Estimated by a model fitted to DFT

We ran ML-r2SCAN+rVV10 on Pm-3n Nb3Ge(100) on R-3m HgIn(01-12) and found that its work of separation (WoS) is 2.45 J/m^2.

When tetragonal CuAl2(211)/tetragonal MnGa(001) is calculated with ML-r2SCAN+rVV10, the work of separation (WoS) is 3.43 J/m^2.